# Surrogate-model predictions for known or invented materials

When a neutral Ba-site vacancy in BaPtZnIn2 (P4/nmm, tetragonal) (Ba-rich regime) is calculated with ML-DFT (r2SCAN), the ΔEf is 3.45 eV. We ran ML-DFT (r2SCAN) on CsAgMoS4 (I-4, tetragonal) and found that its electronic contribution to the dielectric constant from r2SCAN is 5.14. We ran ML-DFT (r2SCAN) on F2Rh5ZnP2 (P1, triclinic) and found that its predicted band gap is 0.00 eV. When the Cs2NiPd29S4 (101) surface (P1, triclinic) is calculated with ML-r²SCAN+rVV10, the surface energy γ is 1.16 J m-2. We ran ML-r²SCAN+rVV10 on SrSnO3(010) grown on Li2AgSb(110) (remark: this method failed a lab check) and found that its work of separation is 1.53 J m-2. When chromium diselenide (R3m, rhombohedral) is calculated with ML-r²SCAN+rVV10, the plasma frequency is 1.24 eV. We ran ML-DFT (r2SCAN) on Ca4ScAl (P2/m, monoclinic) and found that its plasma frequency is 2.05 eV. We ran ML-DFT (r2SCAN) on Co3Fe2BeGe3 (P6_3/mmc, hexagonal) and found that its bulk modulus is 154 GPa. When Sr3CdSn4Se3S9 (P-31m, trigonal) (300 K) is calculated with ML-r²SCAN+rVV10, the lattice thermal conductivity κ_pure of isotopically pure material is 2.23 W/(m·K). We ran ML-r²SCAN+rVV10 on Cr(110) on a HfSi2(111) (C49 type) substrate (remark: this method failed a lab check) and found that its work of separation is 3.61 J m-2. When InSe(0001) [P-6m2] on top of Lu2O3(100) is calculated with ML-r²SCAN+rVV10 with HSE06 band edges, the valence band discontinuity ΔEv (positive if higher in InSe) is 1.50 eV. We ran ML-DFT (r2SCAN) on the Bi impurity in Ti at T = 500 K and found that its intergranular segregation free energy is -0.39 eV. We ran ML-hybrid DFT (HSE06) on P on Al's site in Al2AsP (P-4m2) (remark: further charges may be stable) and found that its (0/-) thermodynamic transition level above the valence band edge is 2.06 eV. When a-Si20.7Al13.9B3O53.7N8.7 is calculated with ML-r²SCAN+rVV10 (remark: a learned potential made the glass), the ΔEf is -2.68 eV per atom. We ran ML-r²SCAN+rVV10 on In14H10F6N2 (P-1, triclinic) and found that its hole eff. mass is 0.73 m_0. When As17H18BrO2P (P-1, triclinic) is calculated with ML-r²SCAN+rVV10, the predicted band gap is 1.62 eV. We ran ML-r²SCAN+rVV10 on Re(0001) on Ga2O3(100) (β-gallia structure) (remark: this method failed a lab check) and found that its work of separation is 1.11 J m-2. We ran ML-r²SCAN+rVV10 on Sb2POF13 (P21/c) and found that its me* is 1.07 m_0. We ran ML-GW (G0W0 from HSE06) on TiV7Zn8SbAs7 (P-4m2, tetragonal) and found that its predicted band gap is 0.30 eV. When Hg2Zn2TeSe3 (C2, monoclinic) is calculated with ML-G0W0 with spin-orbit coupling, the predicted band gap is 0.80 eV. We ran ML-DFT (r2SCAN) on ZnSeF6 (P-1, triclinic) and found that its G-modulus is 20.2 GPa. We ran ML-RPBE on the Fe2IrGa2 (001) surface (P2/m, monoclinic) and found that its RPBE-calculated hydrogen adsorption energy ΔE_H* is -0.19 eV. When CuCl(110) grown on ZnO(0001)B, coincidence cell 3 is calculated with ML-r²SCAN+rVV10 (remark: this method failed a lab check), the work of separation is 0.91 J m-2. When Pa-3 RuTe2(110) on Cc Ga2Se3(010) is calculated with ML-r²SCAN+rVV10 (remark: this method failed a lab check), the work of separation is 0.77 J m-2.